Compound; Space group; Functional; ε_inf
NaVSO3F4; P21/m; ML-HSE; 2.26
SrMnO₃; No. 166; ML-r²SCAN+U and HSE06; 5.45